At the ML-DFT-LDA level, CeRuGe5 [P4/mmm] shows an estimated band gap Eg of 0.00 eV. According to ML-RPBE, the (0001) surface of LiIr2Sn2Si2 [R-3m] has an O adsorption energy (RPBE) of 0.73 eV. According to ML-HSE, a tellurium antisite on the calcium site in CaSn5Te6 [C2/m] (remark: further charges may be stable) has a transition level ε(+/0) measured from the VBM of 0.06 eV. At the ML-r2SCAN+U level, Rb3CaV2F9 [Pmn2_1] shows a G-modulus of 24.4 GPa. At the ML-r2SCAN+U level, Mn3ZnCuBi6W3O26 [Cm] shows an effective mass (holes) of 6.2 m0. According to ML-r²SCAN, YMnPd2 [I4/mmm] has a formation energy per atom of -0.66 eV atom⁻¹. At the ML-r²SCAN level, the WGe2/GaN(000-1) metal-semiconductor junction shows an interface energy E_int of 1.85 J m-2. At the ML-r2SCAN+rVV10 level, RbI(110) grown on CuGaSe2(101) (remark: this method failed a lab check) shows a work of separation per unit area of 0.33 J m-2. According to ML-r²SCAN, CaCd on amorphous ZrO2 (remark: a learned potential made the glass; this method failed a lab check) has a gate electrode EWF of 3.55 eV. At the ML-r²SCAN level, Sc2Zn3In3 [Pmmm] shows a room-temperature resistivity of 12.9 μΩ·cm. According to ML-HSE, Zn4SnW6Au2O19 [Pmn2_1] has an estimated band gap Eg of 1.64 eV. At the ML-r2SCAN+rVV10, quasi-harmonic to first order level, Cs2LiAs7 [R3m] shows a mean linear thermal expansion coefficient at room temperature from r2SCAN of 25.8 10⁻⁶/K. At the ML-r²SCAN level, the Rh/BeTe(110) metal-semiconductor junction shows an interface energy E_int of 0.52 J m-2. According to ML-r²SCAN, Mn8Ta24AuHg7 [P4mm] has a G-modulus of 57 GPa. At the ML-r2SCAN+rVV10 level, 1L-ZrS2 on an Au(110) electrode shows an unrelaxed work of separation W_sep of 0.82 J m-2. At the ML-r2SCAN+rVV10 with HSE06 band edges level, monolayer WS2 on RhTe2 (remark: this method failed a lab check) shows a Schottky barrier Φn of 1.12 eV.